Properties predicted by machine learning for known or invented materials (not calculations):

Compound & Theory & Interface dipole Δ [eV] \\
\hline
R-3m Ge4As2Te7(0001) on P-4m2 HgCdTe2(001) [zincblende (100)] & ML-r2SCAN+rVV10 & -0.09 \\
trigonal MgBe$_{2}$N$_{2}$(0001) on a tetragonal AgLaOS(001) substrate & ML-r2SCAN+rVV10 & -0.59 \\
rhombohedral MgCN$_{2}$(01-12) on a rhombohedral AlF$_{3}$(10-14) substrate, coincidence cell 3 & ML-r2SCAN+rVV10 & -3.01 \\
tetragonal RbAlF$_{4}$(100) on an orthorhombic SrSi$_{6}$N$_{8}$(100) substrate & ML-r2SCAN+rVV10 & -2.02 \\
cubic VH$_{2}$(110) on an orthorhombic ScAlN$_{2}$(010) [wurtzite (10-10)] substrate & ML-r2SCAN+rVV10 & 1.64 \\
cubic KCl(110) on an emplectite BiCuS$_{2}$(001) substrate & ML-r2SCAN+rVV10 & -0.99 \\
cubic PrH$_{2}$(111) on a cubic PbS(100) substrate & ML-r2SCAN+rVV10 & -0.62 \\
C2/m Ca3V2O8(100) on F-43m AlAs(110) & ML-r2SCAN+rVV10 & -1.56 \\